compound; space group; functional; remark; highest Γ-point phonon frequency [1/cm]
ZrSe₃ (zirconium triselenide); P2₁/m; ML-r2SCAN+rVV10; without LO-TO splitting; 310
Mn₃Na₂S₄; Ibam; ML-r2SCAN+rVV10; without LO-TO splitting; 340
MnMg₃S₄; P2/c; ML-r2SCAN+rVV10; without LO-TO splitting; 348
RuCa₂SbO₆; P2₁/c; ML-r²SCAN; without LO-TO splitting; 706
GaAg₂SbSe₄; P-1; ML-r²SCAN; without LO-TO splitting; 253
Ba2Sn3S8; C2/m; ML-r2SCAN+rVV10; without LO-TO splitting; 340
TaCuO₄; C2/m; ML-r2SCAN+U; without LO-TO splitting; 912
Co₇FeMn₁₂Si₁₂; Pmmm; ML-r²SCAN; without LO-TO splitting; 426
Rh₆Ni₅Fe₄O₃₀; P2₁/c; ML-r²SCAN; without LO-TO splitting; 719
V₄Nb₂SrBa₂O₁₈; Cmcm; ML-r2SCAN+U; without LO-TO splitting; 1006
AuSrGe; F-43m; ML-r²SCAN; without LO-TO splitting; 161
Ag2CdGeS4; I-42m; ML-r²SCAN; without LO-TO splitting; 377
BaV(PO4)2; C2/m; ML-r2SCAN+U; without LO-TO splitting; 1182
AgBaRbCsSe₈; P1; ML-r2SCAN+rVV10; without LO-TO splitting; 267
Ta₂MnSr₃O₉; P-1; ML-r2SCAN+U; without LO-TO splitting; 848
MgThSe3; Cmcm; ML-r²SCAN; without LO-TO splitting; 277
CrRb₃Cl₆; R-3c; ML-r2SCAN+U+rVV10; without LO-TO splitting; 326
TlLa(SO4)2; R-3m; ML-HSE; without LO-TO splitting; 1225
Al₈TeSe₃S₈; I4₁md; ML-r2SCAN+rVV10; without LO-TO splitting; 529
LiTl3Np2S6; C2/m; ML-r2SCAN+rVV10; without LO-TO splitting; 305
NiCuZr₂Ge₄; Pnma; ML-r²SCAN; without LO-TO splitting; 282
In₅AgTe₄Se₄; P-42m; ML-r2SCAN+rVV10; without LO-TO splitting; 213
GeBi₄S₈; F-43m; ML-r2SCAN+rVV10; without LO-TO splitting; 348
Sn4MgSeS4; P3m1; ML-r2SCAN+rVV10; without LO-TO splitting; 315
ReBeON₂H; Pm; ML-r²SCAN; without LO-TO splitting; 2760
La₂KSbO₆; P2₁/c; ML-r²SCAN; without LO-TO splitting; 658
LaRu2Al2B; P4/mmm; ML-r²SCAN; without LO-TO splitting; 599
CaCs₂Te₂; Ibam; ML-r²SCAN; without LO-TO splitting; 216
CuLi₃O₃; P4₂/mnm; ML-r²SCAN; without LO-TO splitting; 704
Ti₆La₂O₁₃; C2/m; ML-r2SCAN+U; without LO-TO splitting; 758
VZrPbNaO₆; R3m; ML-r²SCAN; without LO-TO splitting; 863
CdBa₂Ge₂O₇; P-1; ML-r²SCAN; without LO-TO splitting; 813